At the ML-r2SCAN+U level, CrO6TeYb (#163) (evaluated at temperature T = 300 K) shows a lattice contribution to thermal conductivity in the isotopically pure limit of 10.3 W/mK.
At the ML-DFT-r2SCAN level, PrOF (R-3m) (at 300 K) shows a lattice contribution to thermal conductivity in the isotopically pure limit of 7.9 W/mK.
According to ML-DFT-r2SCAN, BF3OSr (#14) (evaluated at temperature T = 300 K) has a lattice contribution to thermal conductivity in the isotopically pure limit of 2.08 W/mK.
At the ML-r2SCAN+rVV10 level, BaLi2Te2 (#164) shows a r2SCAN-BTE orientationally averaged lattice thermal conductivity at room temperature in the isotopically pure limit of 5.0 W/mK.
According to ML-DFT-r2SCAN, SrDy2O4 (Pnma) (at 300 K) has a lattice contribution to thermal conductivity in the isotopically pure limit of 4.3 W/mK.
At the ML-DFT-r2SCAN level, AsN3Zn2 (#36) shows a r2SCAN-BTE orientationally averaged lattice thermal conductivity at room temperature in the isotopically pure limit of 40 W/mK.
According to ML-DFT-r2SCAN, AsO48Re8Sb7 (#148) (evaluated at temperature T = 300 K) has a lattice contribution to thermal conductivity in the isotopically pure limit of 6.7 W/mK.
According to ML-DFT-r2SCAN, C9H16O (#144) (evaluated at temperature T = 300 K) has a lattice contribution to thermal conductivity in the isotopically pure limit of 1.52 W/mK.
At the ML-DFT-r2SCAN level, Rb2MgMo2O8·2H2O (#2) (evaluated at temperature T = 300 K) shows a lattice contribution to thermal conductivity in the isotopically pure limit of 1.31 W/mK.
According to ML-DFT-r2SCAN, CoN2Sr2 (#12) (evaluated at temperature T = 300 K) has a lattice contribution to thermal conductivity in the isotopically pure limit of 5.4 W/mK.
At the ML-r2SCAN+rVV10 level, CaPS4Tl (#11) (evaluated at temperature T = 300 K) shows a lattice contribution to thermal conductivity in the isotopically pure limit of 0.65 W/mK.
At the ML-r2SCAN+rVV10 level, BaHo2Te4 (#62) shows a r2SCAN-BTE orientationally averaged lattice thermal conductivity at room temperature in the isotopically pure limit of 1.76 W/mK.
At the ML-DFT-r2SCAN level, ScAlGeO5 (Pbam) (at 300 K) shows a lattice contribution to thermal conductivity in the isotopically pure limit of 11.4 W/mK.
At the ML-r2SCAN+U level, GeNi4O24Si3Te4 (#2) (evaluated at temperature T = 300 K) shows a lattice contribution to thermal conductivity in the isotopically pure limit of 10.3 W/mK.
At the ML-DFT-r2SCAN level, Co3SiSn3Ge3Se6 (R-3) shows a r2SCAN-BTE orientationally averaged lattice thermal conductivity at room temperature in the isotopically pure limit of 3.22 W/mK.
According to ML-r2SCAN+rVV10, Mg2ZnAs2 (P3m1) (temperature: 300) has a r2SCAN-BTE orientationally averaged lattice thermal conductivity at room temperature in the isotopically pure limit of 1.88 W/mK.
According to ML-DFT-r2SCAN, CeSn3O8 (P1) (at 300 K) has a lattice contribution to thermal conductivity in the isotopically pure limit of 8.1 W/mK.
According to ML-r2SCAN+rVV10, HgMg3Te4 (#121) has a r2SCAN-BTE orientationally averaged lattice thermal conductivity at room temperature in the isotopically pure limit of 2.01 W/mK.
At the ML-r2SCAN+rVV10 level, AsIn2PTe4Zn4 (#25) (evaluated at temperature T = 300 K) shows a lattice contribution to thermal conductivity in the isotopically pure limit of 8.8 W/mK.
At the ML-r2SCAN+rVV10 level, Hg2Ca2ZnTe5 (I-4m2) (at 300 K) shows a lattice contribution to thermal conductivity in the isotopically pure limit of 0.49 W/mK.
At the ML-DFT-r2SCAN level, Ag2CeLaO2Te2 (#99) (evaluated at temperature T = 300 K) shows a lattice contribution to thermal conductivity in the isotopically pure limit of 1.21 W/mK.
At the ML-DFT-r2SCAN level, Ba4KO12Ru3 (#186) (evaluated at temperature T = 300 K) shows a lattice contribution to thermal conductivity in the isotopically pure limit of 1.65 W/mK.
At the ML-DFT-r2SCAN level, O12Rb4Si5 (#86) (temperature: 300) shows a r2SCAN-BTE orientationally averaged lattice thermal conductivity at room temperature in the isotopically pure limit of 1.13 W/mK.
At the ML-DFT-r2SCAN level, BPrS3 (#33) shows a r2SCAN-BTE orientationally averaged lattice thermal conductivity at room temperature in the isotopically pure limit of 1.65 W/mK.
According to ML-DFT-r2SCAN, AlHgSTe (#160) has a r2SCAN-BTE orientationally averaged lattice thermal conductivity at room temperature in the isotopically pure limit of 1.85 W/mK.
At the ML-DFT-r2SCAN level, N4P4Si5Ti (#174) shows a r2SCAN-BTE orientationally averaged lattice thermal conductivity at room temperature in the isotopically pure limit of 64 W/mK.
At the ML-DFT-r2SCAN level, B6Ba6CaO18Zr (#148) (evaluated at temperature T = 300 K) shows a lattice contribution to thermal conductivity in the isotopically pure limit of 1.53 W/mK.
At the ML-r2SCAN+rVV10 level, BaP2Se8Th (#135) (evaluated at temperature T = 300 K) shows a lattice contribution to thermal conductivity in the isotopically pure limit of 0.91 W/mK.
At the ML-DFT-r2SCAN level, GaLuO3 (P6322) (temperature: 300) shows a r2SCAN-BTE orientationally averaged lattice thermal conductivity at room temperature in the isotopically pure limit of 9.4 W/mK.
At the ML-DFT-r2SCAN level, As4CdMg3Zn2 (#105) (temperature: 300) shows a r2SCAN-BTE orientationally averaged lattice thermal conductivity at room temperature in the isotopically pure limit of 1.10 W/mK.
According to ML-r2SCAN+rVV10, MoO2F2 (molybdenum dioxydifluoride) (#5) (temperature: 300) has a r2SCAN-BTE orientationally averaged lattice thermal conductivity at room temperature in the isotopically pure limit of 2.69 W/mK.
At the ML-DFT-r2SCAN level, Cl4CsO2Re (#14) (evaluated at temperature T = 300 K) shows a lattice contribution to thermal conductivity in the isotopically pure limit of 0.40 W/mK.